I-42d CuGaTe2(110) on Pm-3m BaZrO3(100) was studied in ML-r2SCAN+rVV10 with HSE06 band edges, where its VBO (CuGaTe2 − BaZrO3) equals 2.57 eV.
the BaTiO3(010) [Amm2]/Cu3TaS4(110) [P-43m] heterojunction was studied in ML-r2SCAN+rVV10 with HSE06 band edges, where its VBO (BaTiO3 − Cu3TaS4) equals -2.14 eV.
the MoS2(0001) [R3m]/Bi2Te2Se(0001) [R-3m] heterojunction, fit 2 was studied in ML-r2SCAN+rVV10 with HSE06 band edges, where its VBO (MoS2 − Bi2Te2Se) equals -0.28 eV.
Within ML-r2SCAN+rVV10 with HSE06 band edges, the Y2GeO5(10-1) [C2/c]/MoSe2(0001) [P63/mmc] heterojunction is found to have a VBO (Y2GeO5 − MoSe2) of -2.58 eV.
Within ML-r2SCAN+rVV10 with HSE06 band edges, C2/c Y2GeO5(10-1) on P4/nbm BaAl2Te4(100) is found to have a VBO (Y2GeO5 − BaAl2Te4) of -2.73 eV.
the AlInP2(112) [P-4m2] [zincblende (110)]/Ba3GeO(010) [Pnma] heterojunction was studied in ML-r2SCAN+rVV10 with HSE06 band edges, where its VBO (AlInP2 − Ba3GeO) equals -1.30 eV.
Within ML-r2SCAN+rVV10 with HSE06 band edges, P-4m2 HgCdTe2(001) [zincblende (100)] on R-3m LiRhO2(10-14) is found to have a VBO (HgCdTe2 − LiRhO2) of 0.56 eV.
Within ML-r2SCAN+rVV10 with HSE06 band edges, the SrO(100) [Fm-3m]/GeF2(011) [P212121] heterojunction is found to have a VBO (SrO − GeF2) of 0.29 eV.